Estimates from a network trained on simulations (not simulated directly)

With ML-HSE06 with spin–orbit coupling, we obtain for the AlSb0.25As0.75/Al0.6875In0.3125As heterojunction, coherently strained to (001)-oriented InAs0.25P0.75 a predicted first layer's gap of 1.43 eV.
With ML-DFT-r2SCAN, we obtain for Sc2PdNi2 [P4/mbm, #127] a states at Fermi level of 0.69 per eV per atom.